Estimates, from a fitted model

# ML-estimated room-temperature thermal conductivity [W/(m K)]; ML-estimated incompressibility [GPa]
Hf0.06Ti0.94 is 17.1 100
Cd0.2Mn0.8Te (space group F-43m, No. 216) is 2.14 36
Mn2Ag12As2Se3S10 is 0.269 49
MgGeP is 5.1 58
Tb4ZnN2Cl8 is 1.13 51
Ba3Y2Gd6O15 is 1.60 120
Ge3O15Rb5Tm3Zr is 1.65 79
Ba2MgBi2 is 0.82 29
ReC4O4 is 6.5 18
Rh1.06Ir0.02Si is 4.88 210
Cd0.69Mn0.31Te is 1.67 38
In2Si2S7 is 1.60 33
Mn2As2H12O11 is 1.39 40
DyMnNi4 is 20.2 140
Pr3GaO6 is 2.52 130
KAl6CCl15 is 1.08 12
Sr6ScMn3As6P is 1.43 48
ErCdPd is 21.0 90
Cd2Ge is 12.1 59